Properties predicted by machine learning (not simulated directly):

Ca2LaTaO6 (#12) was studied in ML-r²SCAN, where its ionic dielectric constant equals 27.6.

Within ML-r2SCAN+U+rVV10 and HSE06, CeBr4 (#2) is found to have an ionic dielectric constant of 4.25.